crystal; space group; functional; atomisation energy per atom [eV/atom]
NbVAs2O4F12; R3m; ML-r²SCAN+rVV10; 4.6